Surrogate-model predictions for materials that may not exist:

1. NbTl2Pt (space group Pmmn): ML-r²SCAN mean sound speed 1.5 km/s
2. tetragonal PrCu2Sn2 (space group #139): ML-r²SCAN mean sound speed 2.5 km/s
3. orthorhombic ordered Sr0.5Ca0.5B (space group #38): ML-r²SCAN mean sound speed 3.1 km/s
4. tetragonal La2ScAu2 (space group #127): ML-r²SCAN mean sound speed 1.5 km/s